Estimates, from a fitted model

Columns: ML-estimated highest phonon frequency [meV]; ML-estimated incompressibility [GPa]
Ba2MgMoS6 = 56.8 54
H3LaSe3 = 270 24.7
monoclinic Ir3Ta4Yb16 (No. 12) = 21.4 46.9
Sr2MnRu0.4Ti0.6O6 = 94.0 157
Sb4SiSr4 = 40.3 36.1
Cs2LiMn(ON)6 = 213 29.1
AgAsO5Zn2 = 108 97
Br6Cs2K2 = 20.9 11.1
CaO3Sr = 90.7 88
Au2Ge3In4O15 = 104 117
Bi0.19P0.81 = 56.2 43.1
Mg0.7Li0.3 = 39.2 28.9
Cs11Gd2Si3Te17 = 42.5 14.5
AlGeTe = 49.9 31.3
Ho2NbO7Sc = 107 154
N2Pd = 141 127
I12MoSe2 = 32.2 10.8
Fe2S2O7 (Fd-3m) = 144 68
Ti0.75Gd0.25O2 = 103 169
HoPS4 = 71.8 45.9
B4In3LaO12 = 164 149
Na0.7Tl0.3F (Fm-3m) = 34.9 36.8
Al3OZn = 54.6 90
B4Fe3O12Y = 161 177